Estimates, from a fitted model

Columns: ML-estimated band gap energy [eV]; ML-estimated thermal conductivity λ [W/(m K)]; ML-estimated enthalpy of formation ΔH_f [eV/atom]; ML-estimated optical dielectric constant; ML-estimated average atomic volume [Å³/atom]
LiGa$_{0.5}$In$_{0.5}$Te$_{2}$: 1.82, 2.8, -0.70, 6.4, 30.5
Cs$_{4}$B$_{2}$P$_{5}$Se$_{17}$: 2.22, 0.67, -0.58, 4.98, 29.8
Cd$_{3}$Te$_{2}$Cl$_{2}$: 2.57, 0.64, -0.82, 5.4, 28.8
Ge$_{0.58}$TePb$_{0.42}$: 0.47, 0.75, -0.27, 20.8, 30.2
MgAgPb$_{2}$Au$_{2}$F$_{13}$: 2.88, 0.75, -1.95, 2.90, 15.06
Ge$_{0.05}$Ba$_{0.95}$Te$_{0.95}$S$_{0.05}$: 2.65, 1.6, -1.92, 5.8, 41.2
KSn2Br6: 3.25, 0.47, -1.11, 4.37, 33.0
Ce$_{8}$Sb$_{2}$Se$_{0.3}$S$_{14.7}$: 1.96, 0.9, -2.00, 7.2, 24.6
NaYbP2O0.01S5.99: 1.81, 1.4, -1.04, 5.3, 21.9
K$_{2}$La$_{2}$As$_{0.04}$Sb$_{1.96}$S$_{9}$: 2.23, 0.9, -1.27, 5.7, 26.7
P$\bar{3}$c1 YbH$_{3}$: 1.87, 4.7, -0.52, 7.2, 9.37
MoI$_{4}$: 0.81, 1.3, -0.28, 7.2, 35.7
Cu$_{0.55}$Ga$_{0.79}$Ge$_{0.21}$Te$_{2}$: 0.86, 2.2, -0.32, 10.5, 28.3
RbTeCl3: 2.30, 0.52, -1.29, 3.73, 32.0
NiS24O39: 3.04, 3.1, -1.13, 2.88, 16.98
Lu$_{2}$HgSe$_{4}$: 1.27, 1.3, -1.50, 7.2, 26.7
Rb$_{2}$HfCl$_{6}$: 5.25, 0.9, -2.30, 2.76, 29.1
C2/c Sm$_{2}$S$_{0.8}$O$_{0.2}$Cl$_{4}$: 4.16, 0.9, -2.66, 4.10, 24.0
La1.94Eu0.06MnNiO6: 1.40, 3.0, -2.83, 5.6, 11.65
Rb2Zn3Se4: 3.04, 1.1, -1.09, 4.76, 26.9
SrTbMg2AlN4: 3.01, 2.5, -1.30, 5.2, 13.61
Gd$_{2}$Sc$_{2}$SnO$_{7}$: 3.95, 1.6, -3.44, 4.78, 13.42
Bi$_{2}$Se$_{4}$S$_{11}$: 1.60, 1.0, -0.09, 7.7, 25.1
Li$_{2.7}$As$_{0.56}$Se$_{0.44}$: 2.34, 2.9, -1.01, 5.6, 16.28
PtNiO$_{2}$: 1.43, 74, -0.89, 8.4, 10.62
Ag$_{2}$HgSnS$_{4}$: 1.38, 0.72, -0.30, 7.1, 24.3
Rb$_{3}$Na$_{2}$Sn$_{3}$AsSe$_{10}$: 1.86, 0.49, -0.82, 4.99, 31.4
Eu$_{0.8}$Sr$_{0.2}$ErKS$_{3}$: 2.22, 1.7, -2.22, 4.64, 26.1
Al$_{3}$Bi$_{2}$I$_{11}$O$_{29}$: 3.36, 1.5, -0.99, 4.33, 15.39
Ba$_{0.92}$Sr$_{0.08}$Mg$_{2}$As$_{2}$: 1.53, 3.9, -1.08, 7.8, 26.8
CSN$_{0.95}$H$_{0.05}$: 3.02, 3.9, 0.45, 3.68, 16.90
BaGe$_{2}$MnO$_{6}$: 3.19, 2.4, -2.31, 3.24, 14.18